Surrogate-model predictions

We ran estimated HSE06 on the nearest-neighbour configuration of the Na_i defect and one Sn atom in place of a host Hf atom in monoclinic HfO2 (remark: shallow levels aren't counted) and found that its (+1/-1) level measured from the valence band maximum is 4.26 eV.
When a vanadium substitutional on Si complexed with a vanadium substitutional on Si in 4H-silicon carbide (P63mc, no. 186) is calculated with ML-predicted DFT-HSE06, the Eb (neutral pair from neutral constituents, isolated defects minus complex) is 0.48 eV.